Task: estimate the ML-HSE06 result for Ga$_{23.5}$Al$_{15}$Sc$_{4.3}$O$_{43.5}$N$_{13.7}$ glass (remark: a learned potential made the glass).
Answer: predicted gap with tail states 3.6 eV